Machine-learning estimates, not calculations

Calculations on a nearest-neighbor pair of gallium replacing a silicon atom and gold substituting for germanium in zinc-blende SiGe (an ordered alloy) with estimated HSE06 (remark: shallow levels aren't counted) yield a ε(0/-1) − E_V of 0.39 eV.
Calculations on Ge at an Al site paired with Sn replacing an Al atom in wurtzite AlN with ML-HSE06 yield a binding energy for E_F pinned at mid-gap of -0.55 eV.
With estimated HSE06, we obtain for Ga replacing a S atom paired with a Hf atom occupying a Mo site in 2H-MoS2 a binding energy when E_F lies at mid-gap of 0.66 eV.
With ML-HSE06, we obtain for B at a Ga site paired with Nb at a Ga site in wurtzite GaN a binding energy (positive if they attract) (B_Ga(0) + Nb_Ga(+2) → B_Ga–Nb_Ga(+2)) of 0.26 eV.
Calculations on the Ag_Zr-Lu_Zr complex in Hf0.5Zr0.5O2 in hafnia's polar orthorhombic form, with Hf and Zr in alternate (001) planes with ML-estimated HSE06 yield a neutral-state association energy of 0.78 eV.
With ML-predicted r2SCAN, we obtain for vacancy-mediated P diffusion in SiO2 (space group P3221) (α-quartz, on O's site, paired with a vacancy of O, charge -1) an activation energy for migration of 4.73 eV.
Calculations on Sn on Ce's site next to Ti on Ce's site in fluorite CeO2 with estimated HSE06 yield a complex binding energy for total charge +2 of 0.52 eV.
Calculations on a Fe_i interstitial beside C at an O site in theta-Al2O3 (space group C2/m) with estimated HSE06 yield a stabilization energy of the pair in C_O(-1) + Fe_i(+1) → C_O–Fe_i(0) of 1.89 eV.
Calculations on the +4 state of the interstitial Ge atom in InP (zinc-blende) with ML-r2SCAN yield a rate-limiting migration barrier of 1.92 eV.
Calculations on Al on Zr's site next to Sn on Zr's site in monoclinic ZrO2 (space group P21/c) with ML-predicted HSE06 (remark: shallow levels aren't counted) yield a ε(+1/0) referenced to the valence band edge of 0.67 eV.
Calculations on the Ge_Si-H_C complex in 4H-SiC with estimated HSE06 (remark: shallow levels aren't counted) yield a ε(-1/-2) referenced to the valence band edge of 2.77 eV.
Calculations on interstitial Fe and an interstitial N atom on neighbouring sites in baddeleyite-type HfO2 with ML-HSE06 yield a binding energy (positive if they attract) (Fe_i(+2) + N_i(+2) → Fe_i–N_i(+4)) of -0.35 eV.
With estimated HSE06, we obtain for the 1NN complex of Al on the Ga sublattice with Mo on the Ga sublattice in monoclinic Ga2O3 a binding energy (positive if they attract) (Al_Ga(0) + Mo_Ga(+1) → Al_Ga–Mo_Ga(+1)) of -0.02 eV.
With ML-predicted HSE06, we obtain for the nearest-neighbour configuration of substitutional In on the B site and C on the As sublattice in c-BAs a binding energy of the 0 complex of 0.79 eV.
With ML-predicted HSE06, we obtain for the Be_i-Co_i complex in silicon (remark: shallow levels aren't counted) a transition level above valence band (+1/0) of 1.1 eV.
With ML-estimated HSE06, we obtain for the 1NN complex of a single Ge atom replacing Ga with substitutional Si on the P site in zinc-blende GaP a binding energy (positive if they attract) (between neutral defects) of 2.93 eV.